A fitted model's guesses for real and hypothetical materials.

Mo3Si2 in C2/m, (40-1) face / ML-LDA / surface energy 2.71 J m⁻²
BiZnO2F in P21/m / ML-r2SCAN+rVV10 / estimated band gap Eg 3.30 eV
K2ZrSi3O9 in P63/m, substitutional cobalt impurity at the zirconium site, in the growth limit that most favours this defect / ML-r2SCAN with HSE06 band edges (remark: further charges may be stable) / formation energy for EF in the middle of the band gap 0.77 eV
Cs2NbSbS5 in Cm / ML-r2SCAN / E_f -1.11 eV atom⁻¹
In0.125Ga0.875Sb/In0.25Al0.75Sb heterojunction (substrate: InAs(001)) / ML-HSE06 + spin-orbit coupling (remark: this method failed a lab check) / VBO (In0.125Ga0.875Sb relative to In0.25Al0.75Sb) 0.30 eV
Na2PbUO6 in R3, (01-15) face / ML-r2SCAN / surface energy 0.85 J m⁻²
Ir (001) coating on CoSi (110) / ML-r2SCAN+rVV10 (remark: this method failed a lab check) / work of interfacial separation per unit area 4.72 J m⁻²
silicon strontium titanium oxynitride glass (Sr/(Si+Sr+Ti) = 0.27, Ti/(Si+Sr+Ti) = 0.05, N/(N+O) = 0.3) / ML-r2SCAN (remark: a learned potential made the glass) / E_form -2.45 eV atom⁻¹
Ni2In3 (01-11) deposited on tetragonal PbTiO3 (210) / ML-r2SCAN+rVV10 with HSE06 band edges (remark: this method failed a lab check) / Schottky barrier to the conduction band 0.75 eV
cubic double perovskite Sr2NiMoO6, oxygen vacancy (Vac_O) diffusion, ion charge: -2, path: the easiest / ML-r2SCAN+U on a learned potential's paths / activation energy for migration 1.01 eV
BeScAlTiO6 in Pna21 / ML-r2SCAN+U and HSE06 / ε∞ 4.00
KBS4O14 in Cc, substitutional fluorine impurity at the sulfur site / ML-HSE06 (remark: further charges may be stable) / ε(0/1+) − Ev 2.41 eV
Ti0.59Nb0.41O2.205 glass / ML-r2SCAN+rVV10 (remark: a learned potential made the glass) / modulus of elasticity in tension 97 GPa
Pt in P63/mmc, (10-10) face / ML-r2SCAN+rVV10 / surface energy 2.05 J m⁻²
MgSnN2 in I-42d, substitutional rhodium impurity at the magnesium site / ML-HSE06 (remark: further charges may be stable) / ε(1−/0) − Ev 2.45 eV
ZrN (100) grown on NdSF (001) / ML-r2SCAN+rVV10 (remark: this method failed a lab check) / interface separation energy 1.11 J m⁻²